Machine-learning estimates, not calculations

Calculations on Fd-3m NdPt2(100) on Immm Li2PdO2(001) with ML-predicted r2SCAN+rVV10 (remark: this method failed a lab check: work of separation) yield a work of separation W_sep of 1.58 J m-2.

With ML-predicted r2SCAN+rVV10, we obtain for the TlAgTe(001)/Sb2Te2Se(0001) interface a work of separation W_sep of 0.24 J m-2.

Calculations on the gadolinium antimonide (100)/iron trigallide (001) interface with ML-predicted r2SCAN+rVV10 (remark: this method failed a lab check: work of separation) yield a work of separation W_sep of 1.68 J m-2.

Calculations on the Co2AlSi2(0001)/HfW2(111) interface with ML-predicted r2SCAN+rVV10 yield a work of separation W_sep of 4.56 J m-2.

With ML-predicted r2SCAN+rVV10, we obtain for the tantalum phosphide (001)/MgCu2(100) interface a work of separation W_sep of 3.67 J m-2.

Calculations on the boron arsenide (100)/titanium dioxide (110) [P42/mnm] interface with ML-predicted r2SCAN+rVV10 yield a work of separation W_sep of 0.94 J m-2.

With ML-predicted r2SCAN+rVV10, we obtain for the lithium hexafluorozirconate (10-11)/yttrium oxyorthogermanate (20-1) interface a work of separation W_sep of 1.31 J m-2.

With ML-predicted r2SCAN+rVV10, we obtain for the nickel arsenide (10-10)/Mo3B2(201) interface a work of separation W_sep of 2.59 J m-2.

Calculations on the TaNi2(001)/BeO2H2(001) interface with ML-predicted r2SCAN+rVV10 (remark: this method failed a lab check: work of separation) yield a work of separation W_sep of 0.91 J m-2.

Calculations on the ThGe(100)/cuprous oxide (111) interface with ML-predicted r2SCAN+rVV10 (remark: this method failed a lab check: work of separation) yield a work of separation W_sep of 2.12 J m-2.

With ML-predicted r2SCAN+rVV10, we obtain for the cobalt monoboride (001)/scandium monosulfide (100) interface a work of separation W_sep of 2.3 J m-2.

Calculations on the zirconium monogermanide (110)/LaMg(100) interface with ML-predicted r2SCAN+rVV10 yield a work of separation W_sep of 2.2 J m-2.

Calculations on the calcium telluride (100)/titanium dioxide (100) [P42/mnm] interface with ML-predicted r2SCAN+rVV10 yield a work of separation W_sep of 0.82 J m-2.

With ML-predicted r2SCAN+rVV10, we obtain for P63/mmc LiO(0001) on P2/c InNbO4(010) a work of separation W_sep of 0.91 J m-2.

Calculations on an aluminum(001) coating on lithium niobate-structured lithium niobate (11−20) with ML-predicted r2SCAN+rVV10 (remark: this method failed a lab check: a work of adhesion's change between two substrates) yield a work of separation W_sep of 1.2 J m-2.

Calculations on Pnnm CuSe2(101) on I-43m Ca4Al6O13(100) with ML-predicted r2SCAN+rVV10 (remark: this method failed a lab check: work of separation) yield a work of separation W_sep of 0.55 J m-2.

With ML-predicted r2SCAN+rVV10, we obtain for the copper tantalum sulfide (100)/strontium tungstate (001) interface a work of separation W_sep of 0.81 J m-2.

Calculations on P21/m NbSe3(001) on P63/mmc Co(10-10) with ML-predicted r2SCAN+rVV10 yield a work of separation W_sep of 1.94 J m-2.

Calculations on Pnma Cr3C(010) on P63/mmc Sr(10-11) with ML-predicted r2SCAN+rVV10 yield a work of separation W_sep of 2.3 J m-2.

Calculations on the α-W(110)/indium monotelluride (100) interface with ML-predicted r2SCAN+rVV10 yield a work of separation W_sep of 2.35 J m-2.

With ML-predicted r2SCAN+rVV10, we obtain for the InGaSb2(100) [zincblende (110)]/copper(I) sulfide (100) interface a work of separation W_sep of 0.39 J m-2.

With ML-predicted r2SCAN+rVV10, we obtain for the indium monosulfide (010)/Ho2O2Se(0001) interface a work of separation W_sep of 0.55 J m-2.

Calculations on the ZrRu(110)/dihafnium silicide (211) interface with ML-predicted r2SCAN+rVV10 yield a work of separation W_sep of 3.99 J m-2.

With ML-predicted r2SCAN+rVV10, we obtain for the titanium dioxide (110) [P42/mnm]/indium tantalate (010) interface a work of separation W_sep of 0.55 J m-2.

Calculations on the SrPd5(10-10)/zirconium nitride (100) interface with ML-predicted r2SCAN+rVV10 yield a work of separation W_sep of 3.02 J m-2.

Calculations on the lanthanum tristannide (100)/silica(001) [I-42d] interface with ML-predicted r2SCAN+rVV10 (remark: this method failed a lab check: work of separation) yield a work of separation W_sep of 2.09 J m-2.

Calculations on the YPt2(110)/gadolinium scandate (100) interface with ML-predicted r2SCAN+rVV10 (remark: this method failed a lab check: work of separation) yield a work of separation W_sep of 2.06 J m-2.

With ML-predicted r2SCAN+rVV10, we obtain for R-3m LiPb(10-11) on P42/mmc PtS(112) (remark: this method failed a lab check: work of separation) a work of separation W_sep of 2.27 J m-2.

Calculations on Ni(111) on BeAl2O4(100) (olivine structure) with ML-predicted r2SCAN+rVV10 (remark: this method failed a lab check: a work of adhesion's change between two substrates) yield a work of separation W_sep of 1.8 J m-2.

Calculations on the cobalt monosilicide (100)/potassium tetrafluoroaluminate (001) interface with ML-predicted r2SCAN+rVV10 (remark: this method failed a lab check: work of separation) yield a work of separation W_sep of 0.19 J m-2.

Calculations on a rhodium(001) coating on rutile-structured magnesium fluoride (101) with ML-predicted r2SCAN+rVV10 (remark: this method failed a lab check: a work of adhesion's change between two substrates) yield a work of separation W_sep of 0.75 J m-2.

Calculations on a nickel(001) coating on fluorite-structured thorium dioxide (110) with ML-predicted r2SCAN+rVV10 (remark: this method failed a lab check: a work of adhesion's change between two substrates) yield a work of separation W_sep of 1.46 J m-2.